Estimates, from a fitted model

Columns: ML-estimated volume per atom [Å³]; ML-estimated point of fusion [K]; ML-estimated bulk modulus [GPa]
Al<sub>0.5</sub>Ga<sub>0.5</sub>BP<sub>2</sub>H<sub>5</sub>NO<sub>9</sub> | 9.40 834 43.0
La<sub>10</sub>Ho<sub>9</sub>S<sub>27</sub> | 23.8 1969 78
As<sub>2</sub>LiMg<sub>3</sub>O<sub>12</sub> | 12.04 1195 76
C<sub>5</sub>H<sub>4</sub>NaO<sub>3</sub>N<sub>2</sub>F<sub>3</sub> | 10.92 418 13.1
NaCa2Ti8Al5O24 | 9.99 1905 202
Cs2Al2Re3Si2Se5 | 26.1 1437 30.4
P1 PbFe<sub>2</sub>(PO<sub>4</sub>)<sub>2</sub> | 12.48 1278 68
C2/m Ba<sub>4</sub>La<sub>2</sub>NbSbO<sub>12</sub> | 16.08 2143 118